Machine-learning estimates, not calculations

[estimated HSE06] monoclinic ZrO2, Ga on O's site next to Zn on Zr's site (remark: shallow levels aren't counted): +1/-1 level relative to the VBM = 3.31 eV
[ML-HSE06] 4H-SiC [P63mc], Be on Si's site next to Pt on C's site (remark: shallow levels aren't counted): transition level above valence band (+1/0) = 0.85 eV
[estimated HSE06] wurtzite ZnO, Mn_i defect directly beside one Si atom in place of a host Zn atom (remark: shallow levels aren't counted): +4/+3 ionization level above the VBM = 0.97 eV
[ML-predicted HSE06] alpha-quartz GeO2 [P3121], Lu on the Ge site next to Se at an O site (remark: shallow levels aren't counted): energy of the +1/0 transition above the valence band top = 2.27 eV